## MnFe4NiIn4 (space group R3m)
ML-r2SCAN meta-GGA results
energy of the lowest non-ferromagnetic order relative to the ferromagnetic state: -1 meV per magnetic atom

## In₂Ni₇Ba₃ (space group R3̄m)
ML-r2SCAN meta-GGA results
average interband dielectric loss factor ε″ over the 800–2500 nm band: 36.0